In–Ag–As glass (58 at.% In, 15 at.% Ag and 27 at.% As); ML-r²SCAN+rVV10 (remark: a learned potential made the glass); density: 6.98 g/cm3
amorphous Fe85B11C4; ML-r²SCAN (remark: a learned potential made the glass); density: 7.44 g/cm3
Zr–Ga–Ge glass (42 at.% Zr, 21 at.% Ga and 37 at.% Ge); ML-r²SCAN+rVV10 (remark: a learned potential made the glass); density: 6.60 g/cm3
Fe–Ti–Nb–P glass (38 at.% Fe, 34 at.% Ti, 8 at.% Nb and 20 at.% P); ML-r²SCAN (remark: a learned potential made the glass); density: 6.08 g/cm3